Rough figures, taken from calculations and perturbed at random

Q: What does approximate HSE06 give for W at a Hf site next to a Zr_Hf substitution in m-HfO2?
A: The energy of the +1/0 transition above the valence band top is 3.57 eV.